Estimates, from a fitted model

Recall: the ML-estimated room-temperature thermal conductivity of BaO$_{4}$Tm$_{2}$ is 3.50 W/m·K. Recall: the ML-estimated room-temperature thermal conductivity of Gd2W2O7 is 6.0 W/m·K.